Machine-learning estimates, not calculations

According to ML-estimated HSE06, the Al_Si-Be_Si complex in 3C-SiC has a binding energy (positive if they attract) (Al_Si(-1) + Be_Si(-2) → Al_Si–Be_Si(-3)) of -1.03 eV. At the ML-HSE06 level, Sb on C's site next to interstitial N in diamond shows a complex binding energy for total charge +2 of -0.45 eV. At the estimated HSE06 level, a single Ga vacancy in the first coordination shell of one P atom in place of a host Ga atom in zinc-blende GaAs shows a binding energy (Fermi level at the conduction band's bottom) of 0.87 eV. At the ML-predicted HSE06 level, As at a N site paired with B on the Al site in wurtzite AlN shows a Fermi-level-dependent binding energy at mid-gap of 1.19 eV. According to estimated HSE06, K substituting for Ti paired with substitutional Ta on the Ti sublattice in anatase TiO2 [I41/amd] has a binding energy of the 0 complex of 0.14 eV. At the ML-HSE06 level, the C_B-Ga_B complex in h-BN shows a binding energy (positive if they attract) (C_B(0) + Ga_B(-1) → C_B–Ga_B(-1)) of 0.77 eV. At the estimated HSE06 level, the Cr interstitial and Ti substituting for Hf on neighbouring sites in monoclinic HfO2 shows a binding energy associated with Ti_Hf(0) + Cr_i(+2) → Ti_Hf–Cr_i(+2) of 0.54 eV. At the estimated HSE06 level, a Na_i interstitial beside substitutional hafnium on the gallium sublattice in wurtzite GaN shows a binding energy with the Fermi level at the valence band's top of -0.38 eV. At the estimated HSE06 level, Si replacing a Zn atom next to Sr in place of one In atom in InGaZnO4 [P2/m] (an ordered alloy) shows a binding energy (positive if they attract) (Fermi level at the conduction band's bottom) of 0.74 eV. At the estimated HSE06 level, one Sc atom in place of a host Be atom with Ga on the Be sublattice as its nearest neighbour in wurtzite BeO shows a complex binding energy for total charge +2 of -0.73 eV. At the ML-estimated HSE06 level, interstitial Li next to interstitial Mn in α-Al2O3 shows a binding energy (positive if they attract) (Li_i(-1) + Mn_i(-1) → Li_i–Mn_i(-2)) of 0.67 eV. At the ML-predicted HSE06 level, the Al_Ga-Mn_i complex in β-Ga2O3 shows a binding energy (positive if they attract) (Fermi level at mid-gap) of -0.02 eV. At the surrogate HSE06 level, the Be_Si-In_Si complex in c-Si shows a binding energy (positive if they attract) (Fermi level at mid-gap) of 0.01 eV. According to estimated HSE06, interstitial potassium beside magnesium substituting for zinc in wurtzite ZnO has a binding energy (positive if they attract) (Mg_Zn(0) + K_i(+1) → Mg_Zn–K_i(+1)) of 0.05 eV. According to estimated HSE06, an interstitial K atom directly beside an empty O lattice site in α-quartz SiO2 [P3221] has a pair binding energy at total charge -1 of 0.87 eV. At the ML-estimated HSE06 level, an extra, interstitial Co atom beside a Be atom at an interstitial site in HfZrO4 [Pc] (an ordered alloy) shows a complex binding energy for total charge +2 of 0.23 eV.